Neural-network predictions for real and hypothetical materials:

Calculations on VIr/zinc selenide (001) with ML-DFT-r2SCAN yield an interfacial energy of 1.43 J m⁻².
Calculations on LaB6 on Cd2SeTe(110) with ML-DFT-r2SCAN yield an interfacial energy of 0.82 J m⁻².